Machine-learning estimates, not calculations

P63/mmc Ru(0001)/Fddd Sc2Te3(001) junction by estimated r²SCAN+rVV10 (remark: this method failed a lab check: work of separation) → work of separation (WoS) 1.84 J/m²
I4/mcm Cr5B3(001)/Pnma Ir2Si(001) junction by estimated r²SCAN+rVV10 → work of separation (WoS) 5.27 J/m²
I41/amd YSi2(001)/P63/mmc NiSb(10-11) junction by estimated r²SCAN+rVV10 → work of separation (WoS) 2.77 J/m²
Cmcm TaB(010)/C2/m In2Si2O7(010) junction by estimated r²SCAN+rVV10 (remark: this method failed a lab check: work of separation) → work of separation (WoS) 3.36 J/m²
Fm-3m Co2MnGa(100) on Pnnm CrB4(101) by estimated r²SCAN+rVV10 → work of separation (WoS) 4.68 J/m²
P-3m1 Sc2C(0001)/P63/mmc Ru2B3(10-12) junction by estimated r²SCAN+rVV10 → work of separation (WoS) 3.87 J/m²
Pnma Cr3C2(001)/P63/mmc MnSb(10-10) junction by estimated r²SCAN+rVV10 → work of separation (WoS) 2.74 J/m²
F-43m NbRuSb(110) on Imma SiB3(010) by estimated r²SCAN+rVV10 → work of separation (WoS) 2.64 J/m²
R-3m MgB9N(0001)/Fm-3m Be2C(111) junction by estimated r²SCAN+rVV10 → work of separation (WoS) 0.78 J/m²
Fm-3m ZrB12(100)/I41md NbAs(001) junction by estimated r²SCAN+rVV10 → work of separation (WoS) 4.18 J/m²
Fm-3m ZrB12(100) on Cmc21 Bi2SiO5(100) by estimated r²SCAN+rVV10 (remark: this method failed a lab check: work of separation) → work of separation (WoS) 2.86 J/m²
Sr(111)/WB(110) by estimated r²SCAN+rVV10 (remark: this method has passed no lab check, and failed one on pairs that react) → interfacial cleavage energy 2.1 J/m²
Cmcm ScSi(001)/P42/mnm MgF2(100) junction by estimated r²SCAN+rVV10 (remark: this method failed a lab check: work of separation) → work of separation (WoS) 0.69 J/m²
I4/mmm TiGa3(112)/P4/mmm CuAu(001) junction by estimated r²SCAN+rVV10 → work of separation (WoS) 2.97 J/m²
P63/mmc Hf2S(0001)/P21/c SrBiO3(010) junction by estimated r²SCAN+rVV10 (remark: this method failed a lab check: work of separation) → work of separation (WoS) 5.62 J/m²
R-3m PtCoO2(01-12) on F-43m AlP(110) by estimated r²SCAN+rVV10 (remark: this method failed a lab check: work of separation) → work of separation (WoS) 1.47 J/m²